Machine-learning estimates, not calculations

crystal; symmetry; system; functional; result
3C-SiC; -; +3 state of interstitial In; ML-predicted r2SCAN; migration barrier 3.27 eV
HfO2; P21/c; Fe migration by the vacancy mechanism, monoclinic, on Hf's site, paired with a vacancy of Hf, charge 0; surrogate HSE06; migration barrier 3.24 eV
In2O3; Ia-3; migration of interstitial Br, bixbyite, charge +3; ML-estimated HSE06; migration barrier 1.57 eV
Al2O3; R-3c; migration of interstitial Sb, corundum, charge +1; surrogate r2SCAN; activation energy for migration 2.09 eV
Si; Fd-3m; Re_Si with a neighbouring V_Si, q = 0, diamond-cubic; ML-predicted HSE06; diffusion barrier 1.92 eV
GeO2; P3121; migration of interstitial Bi, α-quartz, charge +3; estimated r2SCAN; migration barrier 0.96 eV
ZnO; P63mc; boron migration by the interstitial mechanism, wurtzite, charge +1; ML-predicted r2SCAN; rate-limiting migration barrier 1.07 eV
La2O3; -; Cl on O moving with a neighbouring V_O in charge state +3, hexagonal; ML-estimated r2SCAN; long-range migration barrier 1.25 eV
zinc-blende BAs; -; Hf on interstitial sites [+4]; ML-estimated r2SCAN; migration barrier 2.93 eV
Ga2O3; C2/m; interstitial Pd diffusion, β-phase, charge 0; ML-HSE06; migration barrier 0.33 eV
ZnSe; F-43m; Ge on Zn moving with a neighbouring V_Zn [-2], zinc-blende; estimated r2SCAN; migration barrier 1.6 eV
ZnS; F-43m; Zn-site Nb with an adjacent Zn vacancy, q = +1, zinc-blende; surrogate HSE06; migration enthalpy 1.73 eV
CaF2; -; interstitial Sn [+4], fluorite-type; estimated r2SCAN; diffusion barrier 2.83 eV
BN; F-43m; Cl_N–V_N pair, q = -1, zinc-blende; ML-estimated r2SCAN; kinetic barrier to long-range diffusion 7.58 eV
rutile SnO2; -; -6 state of the Cu_Sn–V_Sn complex; ML-predicted r2SCAN; migration barrier 1.92 eV
Y2O3; Ia-3; interstitial Hf atoms with charge +2, bixbyite; surrogate HSE06; long-range migration barrier 2.15 eV